According to ML-DFT (r2SCAN), CoPt₅Zn₄ (space group No. 123) has a predicted E_gap of 0.00 eV. At the ML-HSE06+SOC level, In0.75Ga0.25As/GaAs0.75Sb0.25 on GaAs(110) (remark: this method failed a lab check) shows a hole barrier from In₀.₇₅Ga₀.₂₅As into GaAs₀.₇₅Sb₀.₂₅ of -0.07 eV. At the ML-r2SCAN+rVV10 level, trigonal AgScSe₂(101̄2) covered by tetragonal LiOH(001) (remark: this method failed a lab check) shows an interfacial work of separation of 0.35 J/m². At the ML-DFT (r2SCAN) level, K15Mg4Ga7Sn4O30 (space group P1) shows a modulus of elasticity in shear of 30.6 GPa. At the ML-r2SCAN+rVV10 with HSE06 band edges level, As_{Se} in BiIn₂Se₄ (space group No. 126) (at the defect's most favorable μ limit) (remark: further charges may be stable) shows a formation energy for EF in the middle of the band gap of 0.63 eV. At the ML-DFT (r2SCAN) level, a-Al₀.₅₅Ge₀.₄₅O₀.₆₉N₀.₆₉ (remark: a learned potential made the glass) shows a static dielectric constant ε0 of 10.2. According to ML-DFT (r2SCAN), NiPb on top of HfO₂ (remark: a learned potential made the glass) has an ideal work of separation with unrelaxed surfaces of 0.20 J/m². According to ML-DFT (r2SCAN), AuC₇S₁₄Ta₁₄ (space group No. 221) has a predicted E_gap of 0.00 eV. According to ML-r2SCAN+rVV10, amorphous Ge4Te84Se12 (remark: a learned potential made the glass) has a Young's modulus of 18.5 GPa. At the ML-DFT (r2SCAN) level, CdCu₆Ni₂Pd₂ (space group No. 12) shows a Drude plasma energy ħΩ_p of 5.13 eV. At the ML-hybrid DFT (HSE06) level, Zr_{La} in double perovskite GeLa₂MgO₆ (remark: further charges may be stable) shows a charge-state transition level (0/-1) referenced to the VBM of 5.44 eV. At the ML-DFT (r2SCAN) level, Ge₃Hf₄Ni (space group No. 25) shows a predicted E_gap of 0.00 eV. According to ML-r2SCAN+rVV10, PtTeY₃ (space group No. 11) has a predicted E_gap of 0.00 eV. At the ML-HSE06+SOC level, the junction between In₀.₇₅Al₀.₂₅As₀.₃₁₂₅P₀.₁₂₅Sb₀.₅₆₂₅ and Hg₀.₃₁₂₅Cd₀.₄₃₇₅Mg₀.₂₅Te, pseudomorphic on CdSe₀.₀₆₂₅Te₀.₉₃₇₅(001) (remark: this method failed a lab check) shows a hole barrier from In₀.₇₅Al₀.₂₅As₀.₃₁₂₅P₀.₁₂₅Sb₀.₅₆₂₅ into Hg₀.₃₁₂₅Cd₀.₄₃₇₅Mg₀.₂₅Te of 0.44 eV. According to ML-HSE06+SOC, the junction between In₀.₆₈₇₅Ga₀.₃₁₂₅As₀.₆₂₅P₀.₃₇₅ and In₀.₅Ga₀.₅As₀.₈₁₂₅P₀.₀₆₂₅Sb₀.₁₂₅, pseudomorphic on InP(001) (remark: this method failed a lab check) has an electron barrier from In₀.₆₈₇₅Ga₀.₃₁₂₅As₀.₆₂₅P₀.₃₇₅ into In₀.₅Ga₀.₅As₀.₈₁₂₅P₀.₀₆₂₅Sb₀.₁₂₅ of -0.03 eV. At the ML-r2SCAN+rVV10 with HSE06 band edges level, a tetragonal ZrAl₃(101) contact to monoclinic SrNb₂O₆(010) (remark: this method failed a lab check) shows a φBn of 0.28 eV.